Machine-learning estimates, not calculations

| Compound | Space group | Case | Functional | Result |
|---|---|---|---|---|
| zinc-blende GaSb | F-43m | Al on Ga's site next to Nb on Ga's site | ML-estimated HSE06 | charge-conserving binding energy for Al_Ga(0) + Nb_Ga(0) → Al_Ga–Nb_Ga(0) 0.01 eV |
| beta-Si3N4 | P63/m | substitutional Lu on the Si site immediately neighbouring an extra C atom between lattice sites | estimated HSE06 | energy lowering upon pairing, Lu_Si(-1) + C_i(0) → Lu_Si–C_i(-1) 0.73 eV |
| wurtzite AlN | - | C_Al-Sn_Al complex | ML-estimated HSE06 | binding energy for all-neutral constituents 1.96 eV |
| rutile GeO2 | - | W at a site normally held by Ge in the first coordination shell of Ca substituting for Ge | estimated HSE06 | E_B (neutral) 5.79 eV |
| bulk 2H-WSe2 | - | B_W-N_i complex | surrogate HSE06 | binding energy associated with B_W(-1) + N_i(0) → B_W–N_i(-1) 2.12 eV |
| cuprite (Cu2O) | - | one C atom in place of a host O atom in the first coordination shell of the Cu_i defect | ML-predicted HSE06 | complex binding energy for total charge 0 1.48 eV |
| germanium | - | Zn occupying one Ge site immediately neighbouring one Si atom in place of a host Ge atom | ML-HSE06 | binding energy when E_F lies at the conduction band's bottom -0.05 eV |
| wurtzite GaN | P63mc | sodium interstitial beside a vacant nitrogen site | estimated HSE06 | defect-pair binding energy for v_N(+1) + Na_i(+1) → v_N–Na_i(+2) -0.14 eV |
| HfO2 | Pca21 | nearest-neighbor pair of a Li_i interstitial and substitutional Mg on the Hf sublattice | ML-estimated HSE06 | equilibrium binding energy at mid-gap 1.04 eV |
| α-Al2O3 | - | complex of a single Al vacancy and one K atom in place of a host Al atom at nearest-neighbour separation | estimated HSE06 | complex binding energy with E_F at mid-gap -1.08 eV |
| h-BN | P63/mmc | Cl interstitial and substitutional Zn on the B site side by side | estimated HSE06 | binding energy (positive if they attract) (Zn_B(-1) + Cl_i(+1) → Zn_B–Cl_i(0)) 2.03 eV |
| rhombohedral LaAlO3 | - | substitutional Ta on the La sublattice beside substitutional Sc on the La sublattice | surrogate HSE06 | binding energy (positive if they attract) (Fermi level at the conduction band's bottom) 0.17 eV |
| diamond | - | single S atom replacing C with the Cr-on-C substitution as its nearest neighbour | estimated HSE06 | pair binding energy at total charge 0 2 eV |
| zinc-blende AlAs | F-43m | first-neighbour pair formed by the Mg_Al substitutional defect and a single C atom replacing As | surrogate HSE06 | reaction energy gain for C_As(-1) + Mg_Al(-1) → C_As–Mg_Al(-2) -0.25 eV |
| beta-Ga2O3 | - | La_Ga-Nb_Ga pair | ML-estimated HSE06 | binding energy of the complex formed via La_Ga(0) + Nb_Ga(+2) → La_Ga–Nb_Ga(+2) 0.23 eV |
| 4H-SiC | - | Sc_Si-H_i complex | ML-HSE06 | fixed-charge binding energy for Sc_Si(-1) + H_i(+1) → Sc_Si–H_i(0) 1.69 eV |
| bixbyite In2O3 | - | Be interstitial paired with the Sn-on-In substitution at nearest-neighbour distance | ML-predicted HSE06 | Fermi-level-dependent binding energy at mid-gap -0.72 eV |
| monoclinic ZrO2 | - | complex of substitutional Sr on the Zr sublattice and an O atom at an interstitial site | ML-HSE06 | complex binding energy with E_F at mid-gap 0.37 eV |
| molybdenite (MoS2) | P63/mmc | F_S-Re_Mo complex | estimated HSE06 | binding energy with the Fermi level at the valence band's top -0.64 eV |
| hexagonal La2O3 | - | Cu_i defect and the Sr_La substitutional defect on neighbouring sites | ML-predicted HSE06 | binding energy of the +1 complex 0.48 eV |
| CaF2 | Fm-3m | Ni_i defect and interstitial K on neighbouring sites | ML-predicted HSE06 | binding energy (positive if they attract) (between neutral defects) 1.26 eV |
| zinc-blende ZnS | - | Cl on S's site next to interstitial C | surrogate HSE06 | binding energy evaluated at mid-gap 0.35 eV |
| zinc-blende GaAs | - | N substituting for As paired with a F_i interstitial | ML-estimated HSE06 | binding energy for N_As(0) + F_i(-1) → N_As–F_i(-1) 0.34 eV |
| 3C-GaP | - | nearest-neighbor pair of Ta on the Ga site and Ge in place of one Ga atom | ML-HSE06 | binding energy in the neutral charge state 0.41 eV |
| tetragonal rutile SnO2 | - | Cr_i interstitial beside Sb in place of one Sn atom | ML-HSE06 | complex binding energy, Sb_Sn(+1) + Cr_i(+2) → Sb_Sn–Cr_i(+3) -0.71 eV |
| rock-salt MgO | - | Ti on Mg's site next to interstitial Ni | ML-estimated HSE06 | energy released by the reaction Ti_Mg(+1) + Ni_i(0) → Ti_Mg–Ni_i(+1) 0.47 eV |
| InGaZnO4 | P2/m | interstitial K atom with a vacant Ga site as its nearest neighbour, an ordered alloy | ML-estimated HSE06 | binding energy (positive if they attract) (Fermi level at mid-gap) 1.99 eV |
| zinc-blende InP | F-43m | complex of C on the In site and a C_P substitution | surrogate HSE06 | reaction energy gain for C_In(+1) + C_P(-1) → C_In–C_P(0) 0.75 eV |
| zircon-type HfSiO4 | - | Ta occupying one Hf site immediately neighbouring P on the Si sublattice | ML-estimated HSE06 | binding energy associated with P_Si(-1) + Ta_Hf(0) → P_Si–Ta_Hf(-1) 0.92 eV |
| zinc-blende BAs | - | antimony at a boron site next to a cobalt atom at an interstitial site | estimated HSE06 | association energy for Sb_B(0) + Co_i(+1) → Sb_B–Co_i(+1) 0.29 eV |
| zircon, ZrSiO4 | - | K on Zr's site next to P on Si's site | ML-estimated HSE06 | binding energy of the +1 complex 0.51 eV |
| wurtzite ZnO | P63mc | substitutional Ag on the Zn sublattice paired with the O vacancy | ML-predicted HSE06 | complex binding energy with E_F at the valence band's top 0.46 eV |